Surrogate-model predictions

YPO$_4$ (100) (zircon type) covered by Os (0001) by surrogate r2SCAN+rVV10 (remark: this method failed a lab check: a work of adhesion's change between two substrates) -> W$_{sep}$ 0.85 J m⁻²